## Sr4RuO6 in R-3c, (10-10) surface
an ML model of the study of adsorption in HSE06 (starting from r2SCAN's structures) results
HSE06 adsorption energy of H: -0.86 eV

## MnAl4 in I4/m, (121) surface
an ML model of the study of adsorption in HSE06 (starting from r2SCAN's structures) results
HSE06 adsorption energy of H: -0.10 eV

## hexagonal Er5Re19Au12 in #189, (22-41) surface
ML-RPBE results
S adsorption energy (RPBE): -2.35 eV

## orthorhombic Co2NiIr in #63, (001) surface
ML-RPBE results
C adsorption energy (RPBE): 1.90 eV

## trigonal Mn2Ag3Sn in #164, (11-20) surface
ML-RPBE results
O adsorption energy (RPBE): -0.21 eV

## BaAl4Se7 in Pmn21, (120) surface
an ML model of the study of adsorption in HSE06 (starting from r2SCAN's structures) results
HSE06 adsorption energy of O: 0.35 eV

## orthorhombic La4AgAu3 in #25, (100) surface
an ML model of the study of adsorption in HSE06 (starting from r2SCAN's structures) results
HSE06 adsorption energy of H: -0.71 eV

## hexagonal Hf2MoAl3 in #194, (10-10) surface
ML-RPBE results
N adsorption energy (RPBE): -2.25 eV

## orthorhombic CaMg18GaSb16 in #63, (100) surface
ML-RPBE results
E_ads of OH (RPBE): -0.94 eV

## triclinic KZnB3O6 in #2, (2-12) surface
an ML model of the study of adsorption in HSE06 (starting from r2SCAN's structures) results
energy of adsorption of OH from the Heyd–Scuseria–Ernzerhof (HSE06) functional: 2.05 eV

## hexagonal BaPb2 in #194, (10-11) surface
ML-RPBE results
H adsorption energy (RPBE): 0.12 eV

## monoclinic AlSi28C3 in #6, (10-2) surface
ML-RPBE results
H adsorption energy (RPBE): -0.81 eV